These calculated values have been blurred a little, so none is exact.

Going by approximate DFT-HSE06, the (1-/0) level relative to the valence band maximum for the aluminum-zirconium pair (Al_Hf–Zr_Hf) in polar orthorhombic HfO₂ (Pca2₁) should be about 1.19 eV.
In this work, the (1-/0) level relative to the valence band maximum for the calcium-sulfur pair (Ca_Al–S_N) in AlN (remark: at or just beyond a band edge in HSE06) at the approximate DFT-HSE06 level is 5.96 eV.
Density functional theory with approximate PBE0 puts the (0/1+) level relative to the valence band maximum for F on O's site next to N on O's site in α-quartz SiO2 (P3221) (remark: F_O–N_O(+1) has rearranged away from the named sites; F_O–N_O(0) has rearranged away from the named sites) at about 1.3 eV.
The table lists the approximate PBE0 (2+/3+) level relative to the valence band maximum for the nitrogen-tantalum pair (N_O–Ta_Hf) in HfO₂ (Pca2₁) as about 1.85 eV.
Within approximate DFT-r2SCAN, the (1-/0) level relative to the valence band maximum for C on O's site next to Y on Zr's site in monoclinic ZrO2 (P21/c) comes to about 2.84 eV.
Note that the approximate DFT-HSE06 (0/1+) level relative to the valence band maximum for the aluminum-silicon pair (Al_Hf–Si_Hf) in HfZrO₄ (Pc, ordered mixed crystal) (remark: the host may rearrange around Al_Hf–Si_Hf(+1)) is about 0.54 eV.
The table lists the approximate DFT-HSE06 (4-/2-) level relative to the valence band maximum for the carbon-oxygen pair (C_Si–Oᵢ) in beta-Si₃N₄ (remark: C_Si–O_i(-4) can rearrange into a lower defect; some electrons of C_Si–O_i(-4) may be the host's own; C_Si–O_i(-4) may not be converged; C_Si–O_i can rearrange into a lower defect) as 5.05 eV.
In the case of C on O's site next to Mg on Si's site in alpha-quartz SiO2 (P3221) (remark: C_O–Mg_Si(-3) may not be converged; C_O–Mg_Si(-4) may not be converged), the (4-/3-) level relative to the valence band maximum from approximate PBE0 is 7.96 eV.
In this work, the (2-/0) level relative to the valence band maximum for the calcium-silicon pair (Ca_Y–Si_Y) in C-type Y₂O₃ at the approximate PBE0 level is 5.6 eV.
The (2-/1-) level relative to the valence band maximum obtained with approximate PBE0 for the strontium-lithium pair (Sr_Hf–Liᵢ) in monoclinic HfO₂ (P2₁/c) (remark: at or just beyond a band edge in HSE06) is about 6.18 eV.
Within the approximate DFT-HSE06 approximation, the (0/1+) level relative to the valence band maximum for the silicon-silicon pair (Si_Hf–Si_Hf) in HfZrO₄ (Pc, ordered mixed crystal) takes the value about 0.89 eV.
[approximate PBE0] The (1+/2+) level relative to the valence band maximum for C on O's site next to interstitial K in alpha-quartz SiO2 (P3221) (remark: C_O–K_i(+2) may not be converged) is 2.08 eV.
When Ca on Hf's site next to a vacancy of O in monoclinic HfO2 (P21/c) (remark: at or just beyond a band edge in HSE06) is treated with approximate PBE0, the (3-/2-) level relative to the valence band maximum is about 6.63 eV.
Using approximate DFT-HSE06, we find that the (2-/1-) level relative to the valence band maximum for S on P's site next to a vacancy of P in zinc-blende GaP (F-43m) (remark: S_P–v_P(-1) can rearrange into a lower defect; the host may rearrange around S_P–v_P(-1); S_P–v_P(-2) can rearrange into a lower defect; S_P–v_P can rearrange into a lower defect) is 2.06 eV.
With the approximate DFT-HSE06 functional, the (3-/2-) level relative to the valence band maximum for the gallium-vacancy pair (Ga_Al–V_Al) in sapphire (Al₂O₃) (remark: Ga_Al–v_Al can rearrange into a lower defect) works out to about 1.96 eV.
